- amorphous Ni72Al11Co17: ML-r2SCAN meta-GGA (remark: a learned potential made the glass) density ρ 8.30 g/cm3
- B<sub>2</sub>Ir (space group C2/m), vacancy-mediated boron self-diffusion, path: the easiest: ML-r2SCAN on a learned potential's paths migration barrier 1.12 eV
- Cr<sub>16</sub>Nb<sub>2</sub>Pt<sub>3</sub>Ta<sub>3</sub> (space group P3m1): ML-r2SCAN meta-GGA intraband plasma frequency 2.30 eV
- AuBi<sub>3</sub>O<sub>6</sub> (space group P2/m): ML-r2SCAN meta-GGA high-frequency dielectric constant 6.68
- BaBiLiO<sub>2</sub>S (space group P3m1): ML-r2SCAN meta-GGA effective mass of a hole (m*<sub>h</sub>) 1.88 mₑ
- amorphous Ta17Ag67S16: ML-r2SCAN+rVV10 (remark: a learned potential made the glass) density ρ 9.98 g/cm3
- Ba<sub>4</sub>Ca<sub>5</sub>Ga<sub>2</sub>Ge<sub>6</sub>In (space group Cm), (0 1 0)-oriented surface: ML-r2SCAN meta-GGA surface energy per unit area 0.72 J/m^2
- a-W<sub>14.5</sub>Pb<sub>13.2</sub>Te<sub>5.3</sub>O<sub>67.1</sub>: ML-r2SCAN+rVV10 (remark: a learned potential made the glass) tensile modulus 34.8 GPa
- Zr3WBeB7 (space group P3m1): ML-r2SCAN meta-GGA electrical resistivity at 300 K 10.2 μΩ·cm
- NaCa4Sc2B8O18Cl3 (space group P42nm): ML-r2SCAN meta-GGA (remark: without LO-TO splitting) ω<sub>max</sub>(Γ) 1458 cm-1
- R-3c AlF3(10-11) on I41/amd NbBO4(110): ML-r2SCAN+rVV10 with HSE06 band edges E<sub>v</sub>(AlF<sub>3</sub>) - E<sub>v</sub>(NbBO<sub>4</sub>) -2.70 eV
- amorphous germanium-antimony-selenium (16 at.% Ge, 59 at.% Sb and 25 at.% Se): ML-r2SCAN with HSE06's shift (remark: a learned potential made the glass; this method failed a lab check) estimated optical band gap (Tauc) 0.28 eV
- InNbO2 (space group R-3m): ML-r2SCAN meta-GGA rigidity modulus 56 GPa
- 1L antimonene in contact with titanium carbide (100): ML-r2SCAN+rVV10 unrelaxed work of separation W<sub>sep</sub> 0.60 J/m^2
- a-Ti<sub>16.1</sub>Bi<sub>10.5</sub>Si<sub>8.4</sub>O<sub>64.9</sub>: an ML model of a learned potential density ρ 4.59 g/cm3
- amorphous Si72Ta28 oxynitride with 24% N: ML-r2SCAN meta-GGA (remark: a learned potential made the glass) estimated E<sub>gap</sub> (incl. tail states) 2.54 eV